Estimates, from a fitted model

For each compound: ML-estimated Debye characteristic temperature [kelvin]; ML-estimated melting temperature [K]; ML-estimated bulk modulus K [GPa]
Ce4ZrNi10P4Sb5 310, 1498, 113
YFeSb 280, 1757, 81
Pd0.0485Pt0.9215S2 250, 1305, 49.7
Tl2Ag3 140, 696, 59
BaPt4Si12 340, 1476, 136
Au0.53Fe0.47 240, 1416, 144
Al0.25In0.75 150, 490, 46.8
Zr4Co4Si7 550, 1956, 168